| crystal | space group | case | functional | result |
|---|---|---|---|---|
| Sr4PS2 | Cmcm | (100) surface | ML-r2SCAN meta-GGA | DFT-r2SCAN OOH adsorption energy 1.2 eV |
| (20-21)-oriented LaCo2Ga3 surface | P6/mmm | - | ML-RPBE | OH adsorption energy (RPBE) -1.0 eV |
| (0001)-oriented TiNb3Sn2C2 surface | P3m1 | - | ML-r2SCAN meta-GGA | DFT-r2SCAN OOH adsorption energy 1.6 eV |
| (0 0 1)-oriented Ni37Os2O40 surface | P-1 | - | ML-RPBE | RPBE-calculated carbon adsorption energy ΔE_C* 2.7 eV |
| Th3PN2 | P-3m1 | (0001) surface | ML-RPBE | RPBE-calculated hydrogen adsorption energy ΔE_H* -0.9 eV |
| (2 0 1)-oriented zirconia surface | P42/mnm | - | ML-RPBE | CO adsorption energy (RPBE) -0.3 eV |
| (1 0 0)-oriented Mg6ZrO8 surface | Fm-3m | - | an ML model of the study of adsorption in HSE06 (starting from r2SCAN+rVV10's structures) | Ead of S using HSE06 0.4 eV |
| (1 0 3)-oriented SrMg2Ga2 surface | I4/mmm | - | an ML model of the study of adsorption in HSE06+D4 (starting from r2SCAN's structures) | ΔE_ads of Cl (HSE06-D4) -2.3 eV |
| (1 1 0)-oriented PrMn4Al8 surface | I4/mmm | - | ML-RPBE | RPBE-calculated hydrogen adsorption energy ΔE_H* -0.4 eV |
| (1 1 0)-oriented Y5In2Ge surface | I4/mcm | - | ML-r2SCAN meta-GGA | r²SCAN adsorption energy of N -2.9 eV |
| Si3O2Ti3 | I4/mmm | (001) surface | ML-r2SCAN meta-GGA | DFT-r2SCAN H2O adsorption energy -0.5 eV |
| (1 0 0)-oriented GaAsTe surface | P213 | - | an ML model of the study of adsorption in HSE06 (starting from r2SCAN's structures) | Ead of H using HSE06 0.1 eV |
| Mg3TeSe2 | Cc | (010) surface | an ML model of the study of adsorption in HSE06 (starting from r2SCAN+rVV10's structures) | Ead of S using HSE06 0.4 eV |
| (1 0 0)-oriented Li2HgPb surface | F-43m | - | ML-RPBE | RPBE-calculated nitrogen adsorption energy ΔE_N* 1.0 eV |
| (2 1 0)-oriented HfPtGe surface | Pnma | - | an ML model of the study of adsorption in HSE06+D4 (starting from r2SCAN's structures) | HSE06-D4 adsorption energy of H2O -1.2 eV |
| (1 1 0)-oriented FeRh4Ga5 surface | P4/mmm | - | ML-r2SCAN meta-GGA | DFT-r2SCAN NH3 adsorption energy -0.9 eV |